Machine-learning estimates, not calculations

Calculations on Fd-3m TiW(100) [bcc (100)] on F-43m ZrCoBi(100) with surrogate r2SCAN+rVV10 (remark: this method failed a lab check: work of separation) yield an ideal work of separation of 3.29 J/m^2.

Calculations on a V3Si(100) [Pm-3n]/NdTe(100) [Fm-3m] junction with surrogate r2SCAN+rVV10 yield an ideal work of separation of 2.58 J/m^2.

With surrogate r2SCAN+rVV10, we obtain for an YB2(11-20) [P6/mmm]/Hf2Te(001) [C2/m] junction an ideal work of separation of 1.81 J/m^2.

With surrogate r2SCAN+rVV10, we obtain for a NbRu(101) [P4/mmm]/Sr3V2O8(01-12) [R-3m] junction (remark: this method failed a lab check: work of separation) an ideal work of separation of 1.72 J/m^2.

With surrogate r2SCAN+rVV10, we obtain for a TiO2(112) [I41/amd]/Sr3GaN3(0001) [P63/m] junction an ideal work of separation of 0.89 J/m^2.

Calculations on a WP2(021) [Cmc21]/In(001) [I4/mmm] junction with surrogate r2SCAN+rVV10 yield an ideal work of separation of 1.33 J/m^2.

With surrogate r2SCAN+rVV10, we obtain for a BaSnO3(110) [Pm-3m]/InGaO3(11-20) [P63/mmc] junction an ideal work of separation of 1.78 J/m^2.

Calculations on the LiGaO2(100) (β-NaFeO2 structure)–NiAl(110) interface with surrogate r2SCAN+rVV10 (remark: this method failed a lab check: a work of adhesion's change between two substrates) yield an ideal work of separation of 1.89 J/m^2.

With surrogate r2SCAN+rVV10, we obtain for a BeTe(110) [F-43m]/CdP2(100) [Pna21] junction an ideal work of separation of 0.69 J/m^2.

With surrogate r2SCAN+rVV10, we obtain for a NiS(11-20) [R3m]/Cs2S(001) [Pnma] junction (remark: this method failed a lab check: work of separation) an ideal work of separation of 0.64 J/m^2.

With surrogate r2SCAN+rVV10, we obtain for a CaSnO3(010) [Pnma]/TlBr(110) [Pm-3m] junction an ideal work of separation of 0.8 J/m^2.

Calculations on Pbcn Mo2C(010) on R-3m GaGeTe(0001) with surrogate r2SCAN+rVV10 (remark: this method failed a lab check: work of separation) yield an ideal work of separation of 1.51 J/m^2.

Calculations on the NiGe(111) (MnP structure)–Al(001) interface with surrogate r2SCAN+rVV10 (remark: this method has passed no lab check, and failed one on pairs that react) yield an ideal work of separation of 2.14 J/m^2.

Calculations on P-6m2 WC(11-20) on Pm-3m TbHg(111) with surrogate r2SCAN+rVV10 yield an ideal work of separation of 3.38 J/m^2.

With surrogate r2SCAN+rVV10, we obtain for a V(110) [Im-3m]/ScS(100) [Fm-3m] junction an ideal work of separation of 2.42 J/m^2.

With surrogate r2SCAN+rVV10, we obtain for a Pd(100) [Fm-3m]/SrTl(110) [Pm-3m] junction an ideal work of separation of 3.14 J/m^2.